Compound & Theory & Remark & Result \\
\hline
interface of β-Al0.25In0.25Ga1.5O3 with β-In0.25Ga1.75O3 (substrate: β-Al0.5Ga1.5O3(001)) & an ML model of a dielectric-dependent hybrid with spin–orbit coupling & this method failed a lab check & VBO (first layer − the second layer) 0.00 eV \\
In0.4375Al0.5Ga0.0625Sb/GaAs0.3125Sb0.6875 on InP(001) & ML-HSE06 with spin–orbit coupling & this method failed a lab check & CBO (second layer − the first layer) -0.24 eV \\